Estimates for ideal, clean interfaces

Pbam Ru5Si3(100) on Amm2 BaTiO3(100) by surrogate r2SCAN+rVV10 (remark: this method failed a lab check: work of separation) -> work of separation W_sep 2.02 J/m^2
cubic HfC(100)/orthorhombic IrSi(101) by surrogate r2SCAN+rVV10 -> work of separation W_sep 2.93 J/m^2
P63mc InN(0001)A on P-3m1 CaZn2P2(0001) by surrogate r2SCAN+rVV10 -> work of separation W_sep 1.9 J/m^2
tetragonal Pd4S(001)/tetragonal MoSi2(001) by surrogate r2SCAN+rVV10 -> work of separation W_sep 4.46 J/m^2
tetragonal BaTe3(100)/cubic AlAs(111)A by surrogate r2SCAN+rVV10 -> work of separation W_sep 0.89 J/m^2
Fm-3m Ir(100) on P4/mmm CuAu(101) by surrogate r2SCAN+rVV10 -> work of separation W_sep 3.87 J/m^2
Mg(0001) on orthorhombic perovskite-type SrSnO3(001) by surrogate r2SCAN+rVV10 (remark: this method failed a lab check: a work of adhesion's change between two substrates) -> work of separation W_sep 2.71 J/m^2
Pm-3m BaSnO3(110) on R-3m Sr2NBr(10-14) by surrogate r2SCAN+rVV10 -> work of separation W_sep 0.94 J/m^2
Fm-3m TiC(100) on F-43m TiPtGe(100) by surrogate r2SCAN+rVV10 (remark: this method failed a lab check: work of separation) -> work of separation W_sep 1.68 J/m^2
hexagonal Ho(10-11)/rhombohedral KPrO2(10-14) by surrogate r2SCAN+rVV10 (remark: this method failed a lab check: work of separation) -> work of separation W_sep 0.97 J/m^2
tetragonal MoO2(100)/orthorhombic BiGaO3(010) by surrogate r2SCAN+rVV10 (remark: this method failed a lab check: work of separation) -> work of separation W_sep 0.58 J/m^2
cubic Pt(110)/cubic AuZn(100) by surrogate r2SCAN+rVV10 -> work of separation W_sep 4.37 J/m^2
cubic ZrC(100)/monoclinic BiScO3(010) by surrogate r2SCAN+rVV10 (remark: this method failed a lab check: work of separation) -> work of separation W_sep 1.82 J/m^2
cubic MgPd(100)/cubic HfIr3(100) by surrogate r2SCAN+rVV10 -> work of separation W_sep 3.94 J/m^2
TiAl(101) on CrB-type TaB(101) by surrogate r2SCAN+rVV10 (remark: this method has passed no lab check, and failed one on pairs that react) -> work of separation W_sep 4 J/m^2
hexagonal ScTe(10-13)/rhombohedral Sb2TeSe2(0001) by surrogate r2SCAN+rVV10 (remark: this method failed a lab check: work of separation) -> work of separation W_sep 1.36 J/m^2
orthorhombic Pt2Ge3(100)/hexagonal Ba4Ta2O9(0001) by surrogate r2SCAN+rVV10 (remark: this method failed a lab check: work of separation) -> work of separation W_sep 0.89 J/m^2
cubic RuAl(110)/cubic SrMg(110) by surrogate r2SCAN+rVV10 -> work of separation W_sep 2.4 J/m^2
hexagonal Mg(0001)/orthorhombic YFeO3(110) by surrogate r2SCAN+rVV10 (remark: this method failed a lab check: work of separation) -> work of separation W_sep 1.84 J/m^2
orthorhombic Y4C5(010)/cubic RuAl(111) by surrogate r2SCAN+rVV10 -> work of separation W_sep 4.64 J/m^2
cubic Ge(110)/monoclinic La2Si2O7(011) by surrogate r2SCAN+rVV10 -> work of separation W_sep 0.6 J/m^2
cubic Pd(111)/hexagonal Pd2Ge(11-21) by surrogate r2SCAN+rVV10 -> work of separation W_sep 3.55 J/m^2
trigonal Co2AlSi2(0001)/orthorhombic NiGe(101) by surrogate r2SCAN+rVV10 -> work of separation W_sep 2.83 J/m^2
Pm-3m TiRe(100) on Pnma IrSi(010) by surrogate r2SCAN+rVV10 -> work of separation W_sep 4.55 J/m^2
orthorhombic NiSi(001)/cubic LuS(100) by surrogate r2SCAN+rVV10 -> work of separation W_sep 1.95 J/m^2
hexagonal WSe2(0001)/cubic PbS(111) by surrogate r2SCAN+rVV10 -> work of separation W_sep 0.25 J/m^2
cubic TiRu(111)/cubic RbI(100) by surrogate r2SCAN+rVV10 (remark: this method failed a lab check: work of separation) -> work of separation W_sep 0.75 J/m^2
cubic Al(111)/cubic TaIr3(110) by surrogate r2SCAN+rVV10 -> work of separation W_sep 5.1 J/m^2
Ti(0001) on Y-terminated aluminium diboride-type YB2(0001) by surrogate r2SCAN+rVV10 (remark: this method has passed no lab check, and failed one on pairs that react) -> work of separation W_sep 2.79 J/m^2
cubic MgSc2S4(110)/cubic BN(110) by surrogate r2SCAN+rVV10 -> work of separation W_sep 0.56 J/m^2
tetragonal Ta5Si3(211)/rhombohedral Ge4As2Te7(0001) by surrogate r2SCAN+rVV10 (remark: this method failed a lab check: work of separation) -> work of separation W_sep 2.25 J/m^2
hexagonal NbN(10-12)/cubic Al(100) by surrogate r2SCAN+rVV10 -> work of separation W_sep 3.35 J/m^2